Surrogate-model predictions

Task: estimate the ML-predicted r2SCAN+rVV10 result for MgTa₂O₆(100) (P4₂/mnm) grown on RuSi(100) (P2₁3).
Answer: W_sep 1.02 J/m2

Q: What does ML-predicted r2SCAN+rVV10 give for CoB(001) (Pnma) grown on YVO₄(110) (I4₁/amd) (remark: this method failed a lab check: work of separation)?
A: The W_sep is 1.66 J/m2.

Task: estimate the ML-predicted r2SCAN+rVV10 result for KErS₂(101̄1) (R3̄m) grown on BaO(100) (Fm3̄m).
Answer: W_sep 0.4 J/m2

Task: estimate the ML-predicted r2SCAN+rVV10 result for C2/m NbSb2(10-1) on P42/mnm TaO2(100).
Answer: W_sep 0.49 J/m2

Task: estimate the ML-predicted r2SCAN+rVV10 result for Ca₃SnO(110) (Pm3̄m) grown on SrZrO₃(110) (Pm3̄m).
Answer: W_sep 0.86 J/m2

Task: estimate the ML-predicted r2SCAN+rVV10 result for R-3m RbErO2(0001) on I-42d MgSiAs2(001).
Answer: W_sep 0.34 J/m2

Task: estimate the ML-predicted r2SCAN+rVV10 result for Ta₂B(001) (I4/mcm) grown on ThRh₃(100) (Pm3̄m).
Answer: W_sep 6.48 J/m2

Task: estimate the ML-predicted r2SCAN+rVV10 result for Mo(110) (Im3̄m) grown on La(111) (Fm3̄m).
Answer: W_sep 3.13 J/m2

Q: What does ML-predicted r2SCAN+rVV10 give for La(111) (Fm3̄m) grown on TiSi₂(010) (Fddd)?
A: The W_sep is 2.69 J/m2.

Task: estimate the ML-predicted r2SCAN+rVV10 result for SrPd₅(101̄0) (P6/mmm) grown on TaB(010) (Cmcm).
Answer: W_sep 4.95 J/m2

Q: What does ML-predicted r2SCAN+rVV10 give for LiTl(111) (Pm3̄m) grown on Al(111) (Fm3̄m)?
A: The W_sep is 1.22 J/m2.

Q: What does ML-predicted r2SCAN+rVV10 give for Nb₅N₆(0001) (P6₃/mcm) grown on HoTl(111) (Pm3̄m)?
A: The W_sep is 3.14 J/m2.